# Estimates from a network trained on simulations for known or invented materials (not first-principles results)

Calculations on rhombohedral BaSrNiAl in R3m with ML-r2SCAN+rVV10 yield an absorption of a small sphere in water (700 to 1350 nm) of 7.84 μm²/μm³. With ML-DFT (r2SCAN), we obtain for SrSb2Ga in P63/mmc a longitudinal sound speed of 3.43 km/s. With ML-DFT (r2SCAN), we obtain for rhombohedral Ta18Al7Cu2Ni6Ru3 in R-3m a Debye temperature of 369 K. With ML-DFT (r2SCAN), we obtain for triclinic ordered Si1.2Ge0.8WO8 in P-1 a r2SCAN gap without the coupling of 2.42 eV.